Estimates for ideal, clean interfaces

interface between Au(001) and TiSi-terminated Ti$_5$Si$_3$(10$\bar{1}$1) / ML-predicted r²SCAN+rVV10 (remark: this method has passed no lab check, and failed one on pairs that react) / W$_{sep}$ 3.16 J m-2
P63/mmc Ti(10-10) on P63/mmc Zr(0001) / ML-predicted r²SCAN+rVV10 / W$_{sep}$ 3.91 J m-2
TaP(103) (I4$_1$md)/In$_2$Si$_2$O$_7$(110) (C2/m) / ML-predicted r²SCAN+rVV10 (remark: this method failed a lab check: work of separation) / W$_{sep}$ 1.34 J m-2
V$_3$Si(100) (Pm$\bar{3}$n)/KLaTe$_2$(10$\bar{1}$4) (R$\bar{3}$m) / ML-predicted r²SCAN+rVV10 (remark: this method failed a lab check: work of separation) / W$_{sep}$ 1.63 J m-2
HfSi(210) (Pnma)/AlN(11$\bar{2}$0) (P6$_3$mc) / ML-predicted r²SCAN+rVV10 (remark: this method failed a lab check: work of separation) / W$_{sep}$ 2.2 J m-2
Ag(110) (Fm$\bar{3}$m)/Ta$_2$N(10$\bar{1}$0) (P$\bar{3}$1m) / ML-predicted r²SCAN+rVV10 / W$_{sep}$ 2.4 J m-2
MnSb(10$\bar{1}$1) (P6$_3$/mmc)/W$_2$C(010) (Pbcn) / ML-predicted r²SCAN+rVV10 / W$_{sep}$ 3.21 J m-2
LaPb$_3$(100) (Pm$\bar{3}$m)/TaB(010) (Cmcm) / ML-predicted r²SCAN+rVV10 / W$_{sep}$ 2.68 J m-2
NbRu(110) (P4/mmm)/ZrSiS(001) (P4/nmm) / ML-predicted r²SCAN+rVV10 / W$_{sep}$ 2.36 J m-2
ZrS$_3$(001) (P2$_1$/m)/HfO$_2$(100) (Pca2$_1$) / ML-predicted r²SCAN+rVV10 / W$_{sep}$ 0.34 J m-2
TiSi$_2$(001) (Cmcm)/PdGe(111) (Pnma) / ML-predicted r²SCAN+rVV10 / W$_{sep}$ 2.84 J m-2
TiB(001) (Pnma)/HfB$_2$(10$\bar{1}$1) (P6/mmm) / ML-predicted r²SCAN+rVV10 / W$_{sep}$ 3.97 J m-2
AlAs(110) (F$\bar{4}$3m)/SrY$_2$O$_4$(001) (Pnma) / ML-predicted r²SCAN+rVV10 / W$_{sep}$ 1.12 J m-2
MoGe$_2$(001) (Pnma)/Zr$_3$GeO$_8$(101) (I$\bar{4}$2m) / ML-predicted r²SCAN+rVV10 (remark: this method failed a lab check: work of separation) / W$_{sep}$ 1.57 J m-2
interface between Pt$_3$Sn(111) and BaO-terminated BaTiO$_3$(001) / ML-predicted r²SCAN+rVV10 (remark: this method failed a lab check: a work of adhesion's change between two substrates) / W$_{sep}$ 0.86 J m-2
Fd-3m LaRu2(110) on Pm-3m Na3OCl(110) / ML-predicted r²SCAN+rVV10 (remark: this method failed a lab check: work of separation) / W$_{sep}$ 1.14 J m-2